Estimates, from a fitted model

# ML-estimated phonon thermal conductivity [W/m·K]; ML-estimated modulus of elasticity [gigapascals]; ML-estimated enthalpy of formation [eV/atom]; ML-estimated volume per atom V₀ [Å³]; ML-estimated bulk modulus [GPa]
HfCoBi: 8.7, 178, -0.44, 19.34, 134
YbMg2H2 (space group P-3m1): 6.7, 73, -0.36, 15.83, 42.7
Li₂CaTe₂: 2.78, 51, -1.4, 26.4, 33.1
Ba₅In₂Sb₆ (space group #55): 0.75, 48.3, -1.0, 36.7, 33.4
SrGdAlTe4: 0.89, 40.7, -1.4, 33.3, 31.1
Ge₂RuS: 5.9, 162, -0.43, 16.71, 126
Ni0.91Sn0.09S: 4.85, 117, -0.49, 15.06, 97
LaAsS: 3.70, 107, -1.8, 23.6, 83